Machine-learning estimates for real and hypothetical materials:

When rhombohedral Bi4Ti7 (R-3m) is calculated with ML-DFT (r2SCAN), the plasma frequency is 1.45 eV.